ML-r²SCAN+rVV10 predicts that fluorite-type HgF2(110)/cubic GeTe(110) (remark: this method failed a lab check) has a work of separation of 1.46 J m⁻².
ML-r²SCAN+rVV10 predicts that hexagonal Hf2S(0001)/cubic ScSb(100) (remark: this method failed a lab check) has a work of separation of 2.57 J m⁻².
ML-r²SCAN+rVV10 predicts that orthorhombic SiS2(110)/orthorhombic SrCO3(100) (remark: this method failed a lab check) has a work of separation of 0.23 J m⁻².
ML-r²SCAN+rVV10 predicts that δ-NbN(100)/skutterudite IrAs3(100) (remark: this method failed a lab check) has a work of separation of 1.70 J m⁻².
ML-r²SCAN+rVV10 gives P4/nmm LaSF(101) on I41md NbP(101) (remark: this method failed a lab check) a work of separation of 1.45 J m⁻².
ML-r²SCAN+rVV10 predicts that orthorhombic ZrSi(111)/tetragonal NbP(103) (remark: this method failed a lab check) has a work of separation of 2.50 J m⁻².
ML-r²SCAN+rVV10 predicts that cubic KCl(110)/rhombohedral Bi(0001) (remark: this method failed a lab check) has a work of separation of 0.26 J m⁻².
ML-r²SCAN+rVV10 gives Fd-3m ZnGa2O4(100) on F-43m AlAs(100), fit 2 (remark: this method failed a lab check) a work of separation of 3.05 J m⁻².
ML-r²SCAN+rVV10 gives cubic CaSe(100)/tetragonal XeF2(101) (remark: this method failed a lab check) a work of separation of 0.89 J m⁻².
ML-r²SCAN+rVV10 predicts that cubic LaMg(111)/fcc Cu(111) (remark: this method failed a lab check) has a work of separation of 2.40 J m⁻².
ML-r²SCAN+rVV10 predicts that C2/m NbAs2(001) on Imm2 Cu2SnTe3(101) (remark: this method failed a lab check) has a work of separation of 1.83 J m⁻².
ML-r²SCAN+rVV10 predicts that P-62m Pt2Ge(10-10) on F-43m InP(110) (remark: this method failed a lab check) has a work of separation of 1.88 J m⁻².